Q: What does ML-DFT (r2SCAN) give for CaMoO4 (#157) (calculated at 300 K)?
A: The isotopically pure κph is 2.19 W/mK.

Q: What does ML-DFT (r2SCAN) give for Sr5Mg3Be2Se10 (#1) (remark: without LO-TO splitting)?
A: The ω_max(Γ) is 526 cm⁻¹.